Machine-learning estimates, not calculations

Crystal; Method; Remark; Work of separation [J/m^2]
CuAl(11-2)/PbS(100); ML-r2SCAN+rVV10; this method failed a lab check: work of separation; 1.11
Pm-3m NdZn(110) on I41/amd GdVO4(110); ML-r2SCAN+rVV10; this method failed a lab check: work of separation; 1.62
Cmcm YSi(111) on P4/mmm MnAl(001); ML-r2SCAN+rVV10; -; 2.72
Zr(10-10)/Th(110); ML-r2SCAN+rVV10; -; 2.63